TeTiPd2Sb2? ML-estimated Poisson coefficient is 0.30.